Surrogate-model predictions

crystal; symmetry; system; theory; remark; result
alpha-Al2O3; R-3c; carbon substituting for aluminum paired with tin on the aluminum site; surrogate HSE06; shallow levels aren't counted; transition level above valence band (-4/-5) 8.02 eV
monoclinic ZrO2; P21/c; W_Zr-Na_i complex; ML-estimated HSE06; shallow levels aren't counted; +2/+1 level relative to the VBM 3.31 eV
HfZrO4; Pc; single Se atom replacing O as a nearest neighbour of an interstitial O atom, an ordered alloy; ML-estimated HSE06; shallow levels aren't counted; +2/0 level, VBM-referenced 2.15 eV
monoclinic HfO2; -; 1NN complex of S occupying one O site with one P atom in place of a host Hf atom; estimated HSE06; shallow levels aren't counted; +1/-1 thermodynamic level (from VBM) 4.22 eV